Calculated results with some random noise added

{"compound": "Hf0.5Zr0.5O2 in hafnia's polar orthorhombic form, with Hf and Zr in alternate (001) planes", "system": "single Ga atom replacing Hf next to a single Ga atom replacing Hf", "method": "approximate HSE06", "remark": "the host may rearrange around Ga_Hf–Ga_Hf(0)", "neutral binding energy [eV]": 1.98}
{"compound": "diamond-cubic carbon", "space_group": "Fd3̄m, cubic", "system": "vanadium interstitial migration, q=+1", "method": "approximate HSE06 hybrid DFT", "migration barrier in all three dimensions [eV]": 2.99}
{"compound": "4H-SiC", "system": "nearest-neighbor pair of Sc in place of one Si atom and an Al atom occupying a Si site", "method": "approximate HSE06", "complex binding energy with E_F at the valence band's top [eV]": 0.79}
{"compound": "monoclinic ZrO2", "system": "Ca on Zr's site next to Y on Zr's site", "method": "approximate HSE06", "binding energy (positive if they attract) (Fermi level at mid-gap) [eV]": -0.71}
{"compound": "theta-Al2O3", "system": "Ga on Al's site next to N on O's site", "method": "approximate HSE06", "thermodynamic +3/+1 level above the valence band [eV]": 0.44}
{"compound": "monoclinic HfO2", "space_group": "P21/c", "system": "W on Hf's site next to interstitial O", "method": "approximate HSE06", "reaction energy gain for W_Hf(+1) + O_i(-2) → W_Hf–O_i(-1) [eV]": 1.05}
{"compound": "β-Ga2O3", "system": "Ge substituting for Ga in the first coordination shell of the F_O substitutional defect", "method": "approximate HSE06", "binding energy with pair and constituents neutral [eV]": -0.05}
{"compound": "rhombohedral LaAlO3", "system": "single Si atom replacing Al adjacent to one H atom in an interstitial position", "method": "approximate HSE06", "binding energy in the neutral charge state [eV]": 2.41}
{"compound": "alpha-quartz SiO2", "space_group": "P3221", "system": "C_O substitution paired with substitutional Zr on the Si sublattice", "method": "approximate HSE06", "remark": "C_O–Zr_Si(+4) has rearranged away from the named sites; C_O–Zr_Si(+4) may not be converged; the host may rearrange around C_O–Zr_Si(+4); a lower state of C_O–Zr_Si(+4) may be missing", "fixed-charge binding energy (q = +4) [eV]": 2.63}
{"compound": "2H-AlN", "system": "N vacancy beside S at a N site", "method": "approximate HSE06", "remark": "S_N–v_N(+4) may not be converged", "complex binding energy for total charge +4 [eV]": -1.37}
{"compound": "MoS2", "system": "interstitial Mg in charge state +2, bulk 2H", "method": "approximate r2SCAN", "activation energy for migration (within the (0 0 1) plane) [eV]": 1.03}
{"compound": "ZrN", "space_group": "Fm-3m", "system": "Al migration by the vacancy mechanism, rock-salt, on Zr's site, paired with a vacancy of Zr", "method": "approximate r2SCAN", "remark": "The lowest form has the vacancy as far from the guest as the definition allows, so they may repel, and be kept together only by the definition", "diffusion barrier (in all three dimensions) [eV]": 4.36}
{"compound": "diamond cubic Si", "space_group": "Fd-3m", "system": "chlorine interstitial beside a Ge_Si substitution", "method": "approximate HSE06", "binding energy (positive if they attract) (Fermi level at the valence band's top) [eV]": 0.07}
{"compound": "hexagonal La2O3", "system": "Sr_La-Zr_La complex", "method": "approximate HSE06", "remark": "the host may rearrange around Sr_La–Zr_La(-1)", "0/-1 transition level relative to the CBM (downward) [eV]": 0.49}
{"compound": "SnO2", "space_group": "P42/mnm", "system": "W_i in the +3 charge state, rutile, unpaired electrons: 1", "method": "approximate r2SCAN", "remark": "r2SCAN's barrier changed by +0.36 eV from the smaller supercell to the larger, so it may not be converged in the cell's size; In r2SCAN, at the lowest form, a mostly filled level lies 0.40 eV above the host's conduction edge, so with that method's gap the defect may not hold this charge there", "activation energy for migration (within the (0 0 1) plane) [eV]": 1.7}
{"compound": "β-Si3N4", "system": "phosphorus at a silicon site", "method": "approximate HSE06", "remark": "some electrons of P_Si(-3) may be the host's own", "ε(-1/-3) − E_V [eV]": 5.63}
{"compound": "cubic Y2O3", "space_group": "Ia-3", "system": "1NN complex of Hf occupying one Y site with the Si_Y substitutional defect", "method": "approximate HSE06", "energy released by the reaction Hf_Y(+1) + Si_Y(+2) → Hf_Y–Si_Y(+3) [eV]": -0.43}
{"compound": "wurtzite BeO", "space_group": "P63mc", "system": "F-on-O substitution paired with a single Be vacancy at nearest-neighbour distance", "method": "approximate HSE06", "E(+1/0) − E_VBM [eV]": 1.45}
{"compound": "quartz-type GeO2", "system": "Al-on-Ge substitution in the first coordination shell of an empty O lattice site", "method": "approximate HSE06", "remark": "a lower state of Al_Ge–v_O(+2) may be missing", "position of the +2/+1 level above the VBM [eV]": 0.1}
{"compound": "wurtzite GaN", "system": "C on Ga's site next to S on N's site", "method": "approximate HSE06", "binding energy of the +2 complex [eV]": 1}
{"compound": "TiO2", "space_group": "P42/mnm", "system": "vanadium migration by the interstitial mechanism, rutile, charge +5", "method": "approximate DFT (r2SCAN)", "remark": "In r2SCAN a form with the displaced host atom further from the guest, or the host further rearranged, lies up to 0.3 eV below the lowest compact form", "migration barrier (along [0 0 1]) [eV]": 0.44}
{"compound": "In2O3", "space_group": "Ia-3", "system": "Zn(In) diffusing via V(In), q = -4, bixbyite", "method": "approximate r2SCAN", "remark": "The guest and the vacancy have formal charges of one sign, so they may repel, and be kept together only by the definition", "migration enthalpy (in all three dimensions) [eV]": 1.58}
{"compound": "orthorhombic Si2N2O", "system": "substitutional Al on the Si sublattice paired with a vacancy on the N site", "method": "approximate HSE06", "remark": "Al_Si–v_N can rearrange into a lower defect", "E_C − ε(-1/-2) [eV]": 1.96}
{"compound": "zinc-blende AlAs", "system": "K on interstitial sites with charge +1", "method": "approximate r2SCAN", "migration barrier (in all three dimensions) [eV]": 0.88}
{"compound": "Cu2O", "space_group": "Pn-3m", "system": "Si(i)(0), cuprite", "method": "approximate r2SCAN", "remark": "The search reached its limit of time before it had tried every likely hop, so a lower path is likelier than usual; The lowest form's or the saddle's largest moves, in the smaller cell and then in HSE06, add up to over 0.8 Å, so HSE06's value is less sure", "kinetic barrier to long-range diffusion (in all three dimensions) [eV]": 2.56}
{"compound": "zinc-blende GaAs", "system": "vacancy on the arsenic site next to a H_i interstitial", "method": "approximate HSE06", "remark": "v_As–H_i(-2) can rearrange into a lower defect; v_As–H_i can rearrange into a lower defect", "ε(0/-2) referenced to the valence band edge [eV]": 1.2}